Calculated results with some random noise added

formula & space group & case & method & remark & result \\
\hline
alpha-quartz SiO$_2$ & - & $\mathrm{C_{Si}}$–$\mathrm{Cu_{i}}$ complex & approximate DFT-HSE06 & C_Si–Cu_i(-2) can rearrange into a lower defect; the host may rearrange around C_Si–Cu_i(-2); some electrons of C_Si–Cu_i(-2) may be the host's own; C_Si–Cu_i can rearrange into a lower defect; the host may rearrange around Cu_i(-1) & binding energy (positive if they attract) (C_Si(0) + Cu_i(-1) + e⁻ → C_Si–Cu_i(-2)) 1.83 eV \\
C & #227 & $\mathrm{As_{C}}$–$\mathrm{Sn_{C}}$ complex & approximate DFT-HSE06 & As_C–Sn_C(+1) may not be converged; As_C–Sn_C(0) may not be converged & transition level above valence band (+1/0) 4.55 eV \\
α-Al$_2$O$_3$ & - & $\mathrm{Zn_{Al}}$–$\mathrm{Cu_{i}}$ complex & approximate DFT-HSE06 & Zn_Al–Cu_i(+2) can rearrange into a lower defect; Zn_Al–Cu_i can rearrange into a lower defect & binding energy (positive if they attract) (Zn_Al(0) + Cu_i(+2) → Zn_Al–Cu_i(+2)) 1.27 eV \\
monoclinic ZrO2 & P21/c & Ga on Zr's site next to Ti on Zr's site & approximate DFT-HSE06 & - & transition level below conduction band (-1/-2) 1.23 eV \\
zinc-blende GaAs & - & $\mathrm{B_{Ga}}$–$\mathrm{Sn_{Ga}}$ complex & approximate DFT-HSE06 & - & binding energy (positive if they attract) (Fermi level at mid-gap) -0.51 eV \\
HfO2 & Pca21 & Al on Hf's site next to a vacancy of O & approximate DFT-HSE06 & - & binding energy (positive if they attract) (Al_Hf(0) + v_O(+2) → Al_Hf–v_O(+2)) 0.56 eV \\
alpha-GaN & - & $\mathrm{F_{N}}$–$\mathrm{H_{i}}$ complex & approximate DFT-HSE06 & - & binding energy (positive if they attract) (between neutral defects) 1.91 eV \\
Ge & #227 & W interstitial migration, diamond-cubic, q = 0 & approximate DFT-HSE06 & At the highest saddle the closed shell isn't the lowest electronic state; If the spin changes on the way, to 2 unpaired electrons, the barrier in r2SCAN in the smaller cell could be as low as 0.76 eV; If the spin changes on the way, to 4 unpaired electrons, the barrier in r2SCAN in the smaller cell could be as low as 0.84 eV & migration barrier (in all three dimensions) 1.3 eV \\
2H-WSe$_2$ & - & $\mathrm{O_{Se}}$–$\mathrm{H_{i}}$ complex & approximate DFT-HSE06 & - & binding energy (positive if they attract) (O_Se(0) + H_i(0) → O_Se–H_i(0)) 0.05 eV \\
HfZrO4 & Pc & Al on Hf's site next to W on Hf's site, an ordered alloy & approximate DFT-HSE06 & - & binding energy (positive if they attract) (between neutral defects) 2.32 eV \\
β-Si$_3$N$_4$ & - & $\mathrm{V_{Si}}$–$\mathrm{O_{i}}$ complex & approximate DFT-HSE06 & v_Si–O_i(+2) can rearrange into a lower defect; v_Si–O_i can rearrange into a lower defect & transition level above valence band (+3/+2) 0.07 eV \\
zircon-type HfSiO$_4$ & - & $\mathrm{F_{O}}$–$\mathrm{La_{Hf}}$ complex & approximate DFT-HSE06 & - & binding energy (positive if they attract) (F_O(+1) + La_Hf(0) → F_O–La_Hf(+1)) 0.23 eV \\
diamond cubic Si & #227 & $\mathrm{N_{Si}}$–$\mathrm{Se_{Si}}$ complex & approximate DFT-HSE06 & - & binding energy (positive if they attract) (Fermi level at mid-gap) 2.59 eV \\
monoclinic Ga$_2$O$_3$ & - & $\mathrm{Be_{Ga}}$–$\mathrm{F_{O}}$ complex & approximate DFT-HSE06 & - & transition level above valence band (+1/0) 0.21 eV \\
Y$_3$Al$_5$O$_{12}$ & #230 & Br interstitial migration, garnet, q = -1 & approximate DFT-HSE06 & In r2SCAN a form with the displaced host atom further from the guest, or the host further rearranged, lies up to 0.9 eV below the lowest compact form & migration barrier (in all three dimensions) 1.2 eV \\
molybdenite (MoS$_2$) & #194 & $\mathrm{O_{S}}$–$\mathrm{V_{S}}$ complex & approximate DFT-HSE06 & - & binding energy (positive if they attract) (between neutral defects) -0.12 eV \\